Na2CeGeTe4 (P2/m) | ML-r2SCAN+rVV10 | average electron effective mass 23 m_e
interface of Ga0.0625In0.9375As with In0.1875Al0.0625Ga0.75Sb, strained to GaAs (001) | ML-HSE06 + SOC (remark: this method failed a lab check) | conduction-band edge of In0.1875Al0.0625Ga0.75Sb above that of In0.9375Ga0.0625As 0.7 eV